Q: What does ML-r2SCAN meta-GGA give for Cs₃Cu₅Re₉SbAs₆ [Cmcm, No. 63]?
A: The bulk modulus is 49.4 GPa.

Q: What does ML-r2SCAN meta-GGA give for the (110) surface of MgSi [I41/amd]?
A: The specific surface energy is 0.64 J/m2.

Q: What does ML-r2SCAN+rVV10 with HSE06 band edges give for CoAl(110) on an orthorhombic perovskite-type LaScO₃(010) substrate?
A: The Schottky barrier Φ_n is 2.92 eV.

Task: estimate the ML-r2SCAN+rVV10 with HSE06 band edges result for the I4̄2m Cu₂CdGeSe₄(001)/Imma MgB₇(001) heterointerface.
Answer: VBO (Cu₂CdGeSe₄ − MgB₇) 0.50 eV

Q: What does ML-GW (G0W0 from r2SCAN) give for calcium tin selenide (Ca₃SnSe₄) [Pm3̄m, No. 221]?
A: The estimated energy gap is 0.91 eV.

Q: What does ML-r2SCAN meta-GGA give for the (210) face of manganese tantalum silicide (Mn₂TaSi) [Fm3̄m, No. 225]?
A: The specific surface energy is 2.56 J/m2.

Task: estimate the ML-r2SCAN meta-GGA result for Al5Si2GeAs5 [R3m].
Answer: direction-averaged coefficient of linear thermal expansion (CLTE) at room temperature 4.3 ppm/°C

Task: estimate the ML-r2SCAN+rVV10 result for 1L MoS₂ supported on Mo(100).
Answer: energy per unit area to separate the interface into unrelaxed slabs 2.69 J/m2

Task: estimate the ML-r2SCAN meta-GGA result for manganese copper nitride (Mn₃CuN) [Pm3̄m, No. 221].
Answer: bulk modulus 136 GPa

Task: estimate the ML-RPBE result for the (101) face of NiMg intermetallic [P4/mmm, No. 123].
Answer: RPBE adsorption energy of S -1.99 eV

Q: What does ML-r2SCAN+rVV10 give for TiAl(101) on a SiO₂(001) (α-cristobalite type) substrate (remark: this method failed a lab check)?
A: The work of separation is 2.34 J/m2.

Q: What does ML-r2SCAN+rVV10 with HSE06 band edges give for Fm-3m Co2MnSn(100) on P42/mnm Bi2MgO6(100), fit 2 (remark: this method failed a lab check)?
A: The Schottky barrier Φ_n is -1.00 eV.

Q: What does ML-r2SCAN meta-GGA give for a neutral Rb vacancy in RbCr3O5 [P21/m] (Rb-rich)?
A: The E_f is 2.73 eV.

Task: estimate the ML-r2SCAN+U result for RbBa2SmPuCrO10 [Pmmn] (remark: without LO-TO splitting).
Answer: top zone-centre optical mode 832 cm^-1

Task: estimate the ML-r2SCAN and r2SCAN+rVV10 result for Ca₂MgSb₂F₁₆ [Cmcm, No. 63].
Answer: static ε_r 4.95

Task: estimate the ML-r2SCAN+rVV10 result for a neutral La vacancy in La3Mg2Ag5Bi7 [Amm2] (La-rich).
Answer: E_f 4.03 eV